Rough figures, taken from calculations and perturbed at random

At the approximate HSE06 level, a Ga_i interstitial beside P on the N site in wurtzite GaN shows a binding energy, neutral complex from neutral partners of 0.47 eV.
At the approximate HSE06 level, Ti on Hf's site next to interstitial H in HfZrO4 (Pc) (an ordered alloy) shows a transition level for +1/0 relative to the VBM of 3.42 eV.
According to approximate HSE06 hybrid DFT, vanadium at the silicon position paired with a carbon vacancy in 4H-silicon carbide has a transition level above valence band (+1/0) of 1.14 eV.
According to approximate HSE06, H at an interstitial site paired with the F_O substitutional defect at nearest-neighbour distance in monoclinic ZrO2 has a Fermi-level-dependent binding energy at the host's own trapped hole's level of -0.23 eV.
At the approximate HSE06 level, a nearest-neighbor pair of an extra, interstitial O atom and a Cl atom occupying an O site in sapphire (Al2O3) (remark: at or just beyond a band edge in HSE06) shows a E(-1/-3) − E_VBM of 8.06 eV.
According to approximate HSE06, the Li_i defect in the first coordination shell of Zr at a site normally held by Hf in monoclinic HfO2 (remark: some electrons of Zr_Hf–Li_i(0) may be the host's own; some electrons of Zr_Hf–Li_i(-1) may be the host's own) has a ε(0/-1) referenced to the valence band edge of 4.99 eV.
According to approximate HSE06, P on Si's site next to interstitial F in α-quartz SiO2 (remark: P_Si–F_i(0) is lower with its parts further apart; F_i can rearrange into a lower defect) has a binding energy (positive if they attract) (between neutral defects) of 5.62 eV.
According to approximate HSE06, a single Ga vacancy and Ti at a site normally held by Ga on neighbouring sites in β-Ga2O3 (remark: v_Ga can rearrange into a lower defect) has a binding energy (positive if they attract) (Ti_Ga(+1) + v_Ga(-3) → Ti_Ga–v_Ga(-2)) of 1.73 eV.